Estimates from a network trained on simulations (not first-principles results):

ML-r2SCAN+rVV10 with HSE06 band edges gives the trigonal TiS2(0001)/tetragonal SnO(001) heterojunction a valence offset (film less substrate) of -0.31 eV.
ML-r2SCAN+rVV10 with HSE06 band edges predicts that the cubic ZnTe(100)/tetragonal CdZnTe2(100) [zincblende (110)] heterojunction has a valence offset (film less substrate) of 0.06 eV.
ML-r2SCAN+rVV10 with HSE06 band edges gives the cubic SrS(100)/orthorhombic GeAsSe(001) heterojunction a valence offset (film less substrate) of 0.64 eV.
ML-r2SCAN+rVV10 with HSE06 band edges gives Pnma CaSnO3(001) on Pnma BaCO3(100) a valence offset (film less substrate) of 0.04 eV.